crystal  functional  remark  modulus of elasticity [GPa]
amorphous B$_{37}$C$_{58}$H$_{5}$ (density 2.944 g/cm³)  ML-r2SCAN+rVV10  a learned potential made the glass  549
amorphous Ge10Si15Te55S20  ML-r2SCAN+rVV10  a learned potential made the glass  16.9
amorphous Sn46Ge28In26 oxide  ML-r2SCAN+rVV10  a learned potential made the glass  107
amorphous Hf$_{36}$Ge$_{35}$Se$_{14}$S$_{15}$  ML-r2SCAN+rVV10  a learned potential made the glass  82
amorphous Co$_{62}$Zr$_{29}$Ta$_{9}$  ML-r2SCAN  a learned potential made the glass; the modulus is about 15% above a fully relaxed glass's  118
amorphous Co$_{85}$Y$_{4}$B$_{11}$  ML-r2SCAN  a learned potential made the glass; the modulus is about 15% above a fully relaxed glass's  149
amorphous Mo$_{85}$Nb$_{8}$Ti$_{7}$  ML-r2SCAN  a learned potential made the glass; the modulus is about 15% above a fully relaxed glass's  153
amorphous Co64Ti36 oxide  ML-r2SCAN+rVV10  a learned potential made the glass  113
amorphous W$_{61}$Al$_{27}$Ni$_{12}$  ML-r2SCAN  a learned potential made the glass; the modulus is about 15% above a fully relaxed glass's  195
amorphous 70HfO$_{2}$·13MgO·12TeO$_{2}$·5BaO  ML-r2SCAN+rVV10  a learned potential made the glass  118
amorphous 38.9B$_{2}$O$_{3}$·41.3ZrO$_{2}$·19.8P$_{2}$O$_{5}$  ML-r2SCAN+rVV10  a learned potential made the glass  58
amorphous P$_{0.72}$Zr$_{0.24}$B$_{0.04}$O$_{0.891}$N$_{0.966}$  ML-r2SCAN+rVV10  a learned potential made the glass  122
amorphous Si$_{43}$C$_{57}$ (density 2.116 g/cm³)  ML-r2SCAN+rVV10  a learned potential made the glass  158
amorphous Ni$_{67}$Lu$_{15}$Co$_{12}$N$_{6}$  ML-r2SCAN  a learned potential made the glass; the modulus is about 15% above a fully relaxed glass's  111
amorphous Hf$_{63}$Si$_{37}$ (density 3.061 g/cm³)  ML-r2SCAN+rVV10  a learned potential made the glass  194
amorphous Si71H29 at 1.927 g/cm³  ML-r2SCAN+rVV10  a learned potential made the glass  67
amorphous Te72Ba28 oxide  ML-r2SCAN+rVV10  a learned potential made the glass  34.2
amorphous 96Al$_{2}$O$_{3}$·4Ta$_{2}$O$_{5}$  ML-r2SCAN+rVV10  a learned potential made the glass  163
amorphous Ta$_{12}$As$_{24}$Te$_{64}$  ML-r2SCAN+rVV10  a learned potential made the glass  22.2
amorphous Zn44Ti30Ga26 oxide  ML-r2SCAN+rVV10  a learned potential made the glass  100
amorphous Y$_{22}$B$_{14}$C$_{38}$H$_{26}$ (density 2.596 g/cm³)  ML-r2SCAN+rVV10  a learned potential made the glass  203
amorphous Cu46Mo32Si22 oxide  ML-r2SCAN+rVV10  a learned potential made the glass  54
amorphous 82.5Al$_{2}$O$_{3}$·11.7Y$_{2}$O$_{3}$·5.8HfO$_{2}$  ML-r2SCAN+rVV10  a learned potential made the glass  148
amorphous Ga$_{89}$B$_{11}$  ML-r2SCAN  a learned potential made the glass; the modulus is about 15% above a fully relaxed glass's  70